Machine-learning estimates, not calculations

rhombohedral YOF(01-12)/rhombohedral BiI3(0001) junction; ML-predicted r2SCAN+rVV10; work of separation 0.27 J/m²
orthorhombic CsS(010)/rhombohedral ZnTiO3(0001) junction; ML-predicted r2SCAN+rVV10; work of separation 0.85 J/m²
orthorhombic Cs2S3(110)/rhombohedral RbDyS2(0001) junction; ML-predicted r2SCAN+rVV10; work of separation 0.47 J/m²
rhombohedral ScAlCO(01-12)/cubic PbTe(100) junction; ML-predicted r2SCAN+rVV10; work of separation 0.44 J/m²